Estimates, from a fitted model

As a reference point, HgPt2S3 has an ML-estimated compression modulus of 114 gigapascals.

This thesis concerns AlBiF6, which has an ML-estimated enthalpy of formation of -3.09 eV atom⁻¹.

The ML-estimated total thermal conductivity of TmMo6Bi8 [R-3] is usually quoted as 0.0193 W/(cm K).

We note that Li2Mg0.5Mn0.5Sn3S8 has an ML-estimated band gap of 1.07 eV.

HfTiPdC | ML-estimated volume modulus | 190 GPa

BrCl9Co3Rb4 has a room-temperature ML-estimated refractive index of 1.69.

Properties of Ba2Bi2S5
ML-estimated phonon thermal conductivity: 0.363 W/m·K

Moreover, In12Fe2SiP4C6 has an ML-estimated highest zone-centre phonon frequency of 700 cm⁻¹.

Example 2.3. Pd3P2O8 has an ML-estimated direct gap of 1.55 eV.

Ba9Ca4Zn2Ga3P13 -> ML-estimated lattice thermal conductivity: 1.38 W/(m K)

lutetium(III) bromide [R-3]    ML-estimated ionization energy IE    7.8 eV

As discussed, the ML-estimated direct gap of SbSF is 2.76 eV.